Predictions of a model fitted to DFT:

ML-DFT-r2SCAN predicts that CeSm2In2Ag7Au11N2(010) surface in Cmm2 has a γ_surf of 0.8 J/m².
ML-HSE06 with spin–orbit coupling gives ZnS/ZnxMg1−xS (x = 0.5625), (001) orientation, at the in-plane lattice constant of Zn0.75Mg0.25S (remark: this method failed a lab check) a CBO (Zn0.5625Mg0.4375S relative to ZnS) of 0.1 eV.
ML-r²SCAN+rVV10 with HSE06 band edges gives Td-WTe2/monolayer ZrNCl (remark: this method failed a lab check) a Schottky barrier height for electrons of 0.2 eV.
ML-DFT-r2SCAN gives gallium dissolved at low concentration in bcc Hf an E_sol relative to the pure solute element of -0.6 eV.
ML-r²SCAN+U predicts that ZnCrF5 in C2/c has a predicted band-gap energy of 3.0 eV.
ML-B3LYP gives LiSc(CN2)2 in P4_2/nnm a formation energy per atom of -0.8 eV per atom.
ML-DFT-r2SCAN gives V15TiC8 in Cm a rigidity modulus of 107 GPa.
ML-r²SCAN+rVV10 predicts that CaAl2As2 in R-3m has a rigidity modulus of 46 GPa.